Estimates from a network trained on simulations (not simulated directly):

When Sr$_4$O$_3$(OH)$_2$ [P-3m1, No. 164] is calculated with ML-DFT-r2SCAN, the electronic part of the relative permittivity (ε$_{el}$) is 3.1. We ran ML-DFT-HSE06 on RbMnN [P4/nmm, No. 129] and found that its electronic part of the relative permittivity (ε$_{el}$) is 5.6. When PuLiCl$_5$ [P-1, No. 2] is calculated with ML-DFT-r2SCAN, the electronic part of the relative permittivity (ε$_{el}$) is 3.4. When NiHgS$_2$ [Pmn2$_1$, No. 31] is calculated with ML-DFT-HSE06, the electronic part of the relative permittivity (ε$_{el}$) is 9. When Na$_7$Ti$_4$Ag$_2$Mo$_7$P$_7$O$_{51}$ [R3, No. 146] is calculated with ML-DFT-r2SCAN, the optical dielectric constant calculated with r2SCAN is 3.8. We ran ML-DFT-r2SCAN on Ag$_2$ZnSiTe$_3$Se [Cm, No. 8] and found that its optical dielectric constant calculated with r2SCAN is 9. When TlGa(SO4)2 [P321] is calculated with ML-DFT-HSE06, the electronic part of the relative permittivity (ε$_{el}$) is 2.7. When silicon ditelluride (SiTe$_2$) [Pna2$_1$, No. 33] is calculated with ML-DFT-HSE06, the electronic part of the relative permittivity (ε$_{el}$) is 7.9.